Estimates for ideal, clean interfaces

According to ML-predicted r2SCAN+rVV10, a ZrIr$_3$(100)/Rb$_3$AuO(110) stack (remark: this method failed a lab check: work of separation) has a work of separation of 0.71 J/m^2.
At the ML-predicted r2SCAN+rVV10 level, a trigonal SiO$_2$(01$\bar{1}$1)/Ag$_3$PS$_4$(100) stack shows a work of separation of 0.7 J/m^2.
At the ML-predicted r2SCAN+rVV10 level, a TmMg(100)/cubic BN(110) stack (remark: this method failed a lab check: work of separation) shows a work of separation of 2.23 J/m^2.
According to ML-predicted r2SCAN+rVV10, a RbCl(100)/RuSi(100) stack has a work of separation of 0.76 J/m^2.